BaHfxTi1−xO3 (x = 0.75)–Ba0.5Pb0.5Sn0.5Ti0.5O3 heterointerface on a (001) PrScO3 substrate / an ML model of a dielectric-dependent hybrid + SOC (remark: this method failed a lab check) / E_v(BaHf0.75Ti0.25O3) - E_v(Ba0.5Pb0.5Sn0.5Ti0.5O3): -0.55 eV
BaTiO3–AgSbO3 heterointerface on a (001) PrScO3 substrate / an ML model of a dielectric-dependent hybrid + SOC (remark: this method failed a lab check) / E_v(BaTiO3) - E_v(AgSbO3): -0.38 eV
PbTiO3–BaxSr1−xTiO3 (x = 0.5) heterointerface on a (001) LaAlO3 substrate / an ML model of a dielectric-dependent hybrid + SOC (remark: this method failed a lab check) / E_v(PbTiO3) - E_v(Ba0.5Sr0.5TiO3): 1.06 eV
KNbO3/PbZr0.5Ti0.5O3 on NaNbO3(001) / an ML model of a dielectric-dependent hybrid + SOC (remark: this method failed a lab check) / E_v(KNbO3) - E_v(PbZr0.5Ti0.5O3): -1.13 eV
β-AlInxGa1−xO3 (x = 0.25)–β-Al1.25In0.25Ga0.5O3 heterointerface on a (−201) β-Al1.25In0.5Ga0.25O3 substrate / an ML model of a dielectric-dependent hybrid + SOC (remark: this method failed a lab check) / E_v(β-AlIn0.25Ga0.75O3) - E_v(β-Al1.25In0.25Ga0.5O3): 0.08 eV
AgTaxNb1−xO3 (x = 0.75)–KTaxNb1−xO3 (x = 0.25) heterointerface on a (001) K0.5Na0.5Nb0.5Sb0.5O3 substrate / an ML model of a dielectric-dependent hybrid + SOC (remark: this method failed a lab check) / E_v(AgTa0.75Nb0.25O3) - E_v(KTa0.25Nb0.75O3): 0.66 eV
SrxPb1−xSnO3 (x = 0.5)–BaxSr1−xZrO3 (x = 0.5) heterointerface on a (001) Sr0.5Pb0.5ZrO3 substrate / an ML model of a dielectric-dependent hybrid + SOC (remark: this method failed a lab check) / E_v(Sr0.5Pb0.5SnO3) - E_v(Ba0.5Sr0.5ZrO3): 0.80 eV
SrZrO3/Sr0.5Pb0.5Hf0.5Ti0.5O3 on CaSnO3(001) / an ML model of a dielectric-dependent hybrid + SOC (remark: this method failed a lab check) / E_v(SrZrO3) - E_v(Sr0.5Pb0.5Hf0.5Ti0.5O3): -1.42 eV
YxBi1−xScO3 (x = 0.5)–CaxPb1−xHfO3 (x = 0.5) heterointerface on a (001) LaGa0.25Sc0.75O3 substrate / an ML model of a dielectric-dependent hybrid + SOC (remark: this method failed a lab check) / E_v(Y0.5Bi0.5ScO3) - E_v(Ca0.5Pb0.5HfO3): -0.13 eV
CaSnO3–KTaxNb1−xO3 (x = 0.5) heterointerface on a (001) Sr0.5Ca0.5SnO3 substrate / an ML model of a dielectric-dependent hybrid + SOC (remark: this method failed a lab check) / E_v(CaSnO3) - E_v(KTa0.5Nb0.5O3): -0.71 eV
β-Lu2Se3–β-Al0.5In0.25Ga1.25O3 heterointerface on a (−201) β-Al0.5In0.25Ga1.25O3 substrate / an ML model of a dielectric-dependent hybrid + SOC (remark: this method failed a lab check) / E_v(β-Lu2Se3) - E_v(β-Al0.5In0.25Ga1.25O3): 0.48 eV
BaxPb1−xHfO3 (x = 0.5)–KNbxSb1−xO3 (x = 0.25) heterointerface on a (001) BaTiO3 substrate / an ML model of a dielectric-dependent hybrid + SOC (remark: this method failed a lab check) / E_v(Ba0.5Pb0.5HfO3) - E_v(KNb0.25Sb0.75O3): 1.06 eV